# Properties predicted by machine learning for known or invented materials (not calculations)

Compound & Space group & Case & Functional & Result \\
\hline
AgGaSb$_2$ & P4mm & (001)-oriented surface & ML-RPBE & ΔE$_{ads}$(CO) at the RPBE level -0.03 eV \\
AlC$_2$Hf$_4$Zn & P$\bar{6}$m2 & (0001)-oriented surface & ML-r2SCAN meta-GGA & E$_{ad}$ of F using r²SCAN -3.26 eV \\
Se$_4$TiV & P2/m & (001)-oriented surface & ML-RPBE & ΔE$_{ads}$(CO) at the RPBE level -0.10 eV \\
Al$_4$NaNi$_{10}$Ti & P4/mmm & (110)-oriented surface & ML-RPBE & ΔE$_{ads}$(CO) at the RPBE level -1.88 eV \\
Zr3Ti & P-6m2 & (10-11) surface & an ML model of the study of adsorption in HSE06 (starting from r²SCAN's structures) & HSE06-calculated sulfur adsorption energy ΔE_S -3.88 eV \\
As$_3$SeTe$_3$Zn & R$\bar{3}$m & (0001)-oriented surface & ML-RPBE & E$_{ads}$(H) from RPBE 0.48 eV \\
La2Al3P4Pd3 & P4/nmm & (001) surface & ML-RPBE & ΔE$_{ads}$(CO) at the RPBE level -0.42 eV \\
Si2CO2 & I41/amd & (210) surface & ML-BEEF-vdW, on RPBE's structures & BEEF-vdW hydrogen adsorption energy E$_{ads}$ -0.63 eV \\
Gd$_3$Ni$_7$V$_2$ & R$\bar{3}$m & (10$\bar{1}$7)-oriented surface & ML-RPBE & E$_{ads}$(H) from RPBE -0.79 eV \\
RhRu$_3$ & Fm$\bar{3}$m & (110)-oriented surface & ML-RPBE & E$_{ads}$(H) from RPBE -0.46 eV \\
AsSc$_4$Se$_3$ & R$\bar{3}$m & (01$\bar{1}$8)-oriented surface & ML-RPBE & E$_{ads}$(Cl) from RPBE -1.78 eV \\
Ba4P2S & Pnma & (001) surface & ML-RPBE & E$_{ads}$(H) from RPBE 0.15 eV \\